Machine-learning estimates, not calculations

ferroelectric orthorhombic HfO2, B dopant on a Hf site neighboring a Lu dopant on a Hf site by ML-predicted hybrid DFT (HSE06) → binding energy (positive if they attract) (Fermi level at the conduction band's bottom) -0.19 eV